* amorphous Y65Nb35 oxide: ML-r²SCAN with HSE06's shift (remark: a learned potential made the glass; this method failed a lab check) estimated band gap energy by the Tauc method 4.56 eV
* monolayer phosphorene on Ti3C2Cl2: ML-r²SCAN+rVV10 with HSE06 band edges (remark: this method failed a lab check) ΦBn 0.72 eV
* Ba10Sc6Sn5Pd19 (space group P-3): ML-r2SCAN shear modulus G 18.2 GPa
* amorphous Sb19Si10Te61S10: ML-r²SCAN+D3 (remark: a learned potential made the glass) ΔE_form -0.05 eV/atom
* orthorhombic LaAuGe2O6 (2 1 0) surface (space group Pmc21): ML-r2SCAN VBM depth below vacuum 5.82 eV
* trigonal CePrF6 (space group P321): ML-r2SCAN ΔEf -3.92 eV/atom
* amorphous W18Sb9Se32Te41: ML-r²SCAN+rVV10 (remark: a learned potential made the glass) volumetric mass density 6.11 g/cc
* crystalline Ru3NbC4/a-HfO2 stack, interfacial oxygen 4.5 nm⁻²: ML-r2SCAN (remark: a learned potential made the glass; this method failed a lab check) effective work function 4.34 eV
* Al0.56Te0.44O0.79N0.62 glass: ML-r²SCAN with HSE06's shift (remark: a learned potential made the glass; this method failed a lab check) estimated band gap energy by the Tauc method 3.03 eV
* MgMn3Te4 (space group P-4m2): ML-r²SCAN+rVV10 electron effective mass 2.50 m0
* Fddd BaAu2P4(001) on Fd-3m La2Zr2O7(110): ML-r²SCAN+rVV10 with HSE06 band edges Ev(BaAu2P4) - Ev(La2Zr2O7) 3.01 eV
* AgBiSnS3 (space group P3m1), (110) surface, from the bulk band edges: ML-r²SCAN+rVV10 VBM depth below vacuum 4.85 eV
* Ga15Ge31Te8S46 glass (at.%): ML-r²SCAN+D3 (remark: a learned potential made the glass) estimated E_gap (excl. tail states) 1.73 eV
* orthorhombic Li2MoO4 (lithium molybdate) (space group Fddd), (0 1 0) face: ML-r2SCAN VBM depth below vacuum 7.82 eV
* rhombohedral Y2ZrNb3N6 (space group R-3m): ML-PBEsol room-temperature resistivity 43.0 μΩ cm
* orthorhombic Cs5Au6 (space group Cmmm): ML-r2SCAN ΔEf -0.32 eV/atom
* orthorhombic GeSeS3 (space group Pna21): ML-r²SCAN+rVV10 bulk modulus B0 15.2 GPa
* hexagonal Li3OCl (lithium oxychloride) (space group P63/mmc): ML-r2SCAN bulk modulus B0 45.4 GPa
* Ba7SrSb8Se20 (space group P-3m1): ML-r²SCAN+rVV10 bulk modulus B0 41.2 GPa
* Ga in Cu at 500 K: ML-r2SCAN ΔG_seg at grain boundaries -0.23 eV
* cubic Ga7AlAs8 (space group F-43m): ML-r2SCAN (remark: without LO-TO splitting) top zone-centre optical mode 348 cm⁻¹
* amorphous Al88Co12 oxide: ML-r²SCAN+rVV10 (remark: a learned potential made the glass) per-atom formation energy -3.08 eV/atom
* triclinic Ag2CdZn3Ga2O8 (space group P1), Si_Ga: ML-HSE06 (remark: further charges may be stable) transition level ε(+1/0) measured from the VBM 1.59 eV
* film of Zr3Cu4Si2 on Si(111): ML-r²SCAN with HSE06 band edges (remark: this method failed a lab check) ΦBn 0.27 eV